F-43m BeSe(110) on P21/c SrBiO3(010) by ML-r2SCAN+rVV10 with HSE06 band edges → valence-band edge of BeSe above that of SrBiO₃ 0.1 eV
RbCd₂Ag₂S₅ (space group Cmcm) by ML-r2SCAN+rVV10 → compression modulus 42 GPa
Ca₂Rh₂Ge (space group Immm) by ML-r2SCAN meta-GGA → plasma energy ħω_p 4.6 eV
BeGe₂S₂ (space group R3̄m) by ML-r2SCAN+rVV10 → formation energy per atom -0.5 eV atom⁻¹
Y₀.₅Bi₀.₅InO₃/Ba₀.₅Sr₀.₅Zr₀.₂₅Ti₀.₇₅O₃ heterostructure on a (001) Sr₀.₅Pb₀.₅TiO₃ substrate by an ML model of a dielectric-dependent hybrid with spin–orbit coupling (remark: this method failed a lab check) → valence-band edge of Y₀.₅Bi₀.₅InO₃ above that of Ba₀.₅Sr₀.₅Zr₀.₂₅Ti₀.₇₅O₃ 0.9 eV
SrPdBr₅ (space group C2/c) by ML-r2SCAN+rVV10 → formation energy per atom -1.2 eV atom⁻¹
Sr₅In₂Sn₂ (space group Cmce) by ML-r2SCAN meta-GGA → plasma energy ħω_p 1.9 eV
Lu₂IrO₆ (space group P4₂/mnm) by ML-r2SCAN meta-GGA → estimated electronic band gap 0.4 eV
film of a-Hf₀.₇La₀.₃S₁.₃₅N₀.₃₄ on InSb by ML-r2SCAN with hybrid band edges (remark: a learned potential made the glass; this method failed a lab check) → electron barrier height 2.2 eV
crystalline Hf₃Ta/a-Al₂O₃ by ML-r2SCAN meta-GGA (remark: a learned potential made the glass) → W_sep (unrelaxed) 4.1 J/m2
B₄Se₃S₃ (space group R3̄) by ML-HSE06 hybrid DFT → optical dielectric constant 4.9
FePr (space group Cmcm), Pr and Fe on each other's sites, charge: 0 by ML-r2SCAN meta-GGA → antisite pair formation energy (nearby sites) 2.4 eV